Approximate values: calculated results with some random noise added.

The short answer is that the approximate DFT-r2SCAN migration barrier in all three dimensions for Zr migration by the interstitial mechanism in SiC (F-43m, 3C, charge +4) (remark: In r2SCAN a form with the displaced host atom further from the guest, or the host further rearranged, lies up to 0.5 eV below the lowest compact form) is about 3.48 eV.
Property: migration barrier in all three dimensions; system: the As–vacancy pair moving on the N sublattice in GaN (#186, wurtzite, 1+ charge state); approximate DFT-r2SCAN value: 4.8 eV.
For the barrier to migration along the (0 0 1) plane of migration of the K interstitial in La2O3 (#164, hexagonal, 1+ charge state), approximate DFT-HSE06 yields 0.78 eV.
For a system consisting of the Ge–vacancy pair moving on the Y sublattice in Y2O3 (#206, bixbyite, 2- charge state), the approximate DFT-HSE06 migration barrier in all three dimensions is 2.9 eV.
Approximate DFT-HSE06 | migration of the La interstitial in SiGe (#216, ordered zinc-blende, 3+ charge state) (remark: In r2SCAN, at the highest saddle, a mostly empty level lies below the host's valence edge, so the defect may not quite hold this charge there; At the highest saddle the closed shell isn't the lowest electronic state) | migration barrier in all three dimensions | 1.05 eV
Question: For the Ga–vacancy pair moving on the Sc sublattice in Sc2O3 (#206, bixbyite, 3- charge state), what is the migration barrier in all three dimensions in approximate DFT-r2SCAN? Answer: about 2.34 eV.
Property: migration barrier in all three dimensions; system: Al migration by the interstitial mechanism in BN (F-43m, zinc-blende, charge +3); approximate DFT-HSE06 value: 3.09 eV.
Note that the approximate DFT-r2SCAN barrier to migration in the [0 0 1] direction for migration of the Sn interstitial in SiO2 (#154, α-quartz, neutral charge state) (remark: r2SCAN's barrier changed by +0.57 eV from the smaller supercell to the larger, so it may not be converged in the cell's size; The lowest form's or the saddle's largest moves, in the smaller cell and then in HSE06, add up to over 0.8 Å, so HSE06's value is less sure) is 1.0 eV.
Within approximate DFT-r2SCAN, the migration barrier in all three dimensions for migration of the Au interstitial in ZnS (#216, zinc-blende, 1+ charge state) comes to 0.69 eV.
Property: migration barrier in all three dimensions; system: migration of the Si interstitial in BAs (#216, zinc-blende, neutral charge state); approximate DFT-r2SCAN value: 1.36 eV.
With exchange and correlation described by approximate DFT-HSE06, the migration barrier in all three dimensions for migration of the N interstitial in Y3Al5O12 (#230, garnet, 3+ charge state) is about 1.63 eV.
The short answer is that the approximate DFT-HSE06 migration barrier in all three dimensions for migration of the Cu interstitial in CdTe (#216, zinc-blende, 1+ charge state) is 0.2 eV.
For migration of the Ge interstitial in ZnSe (#216, zinc-blende, 2+ charge state), the migration barrier in all three dimensions expected from approximate DFT-r2SCAN is 0.59 eV.
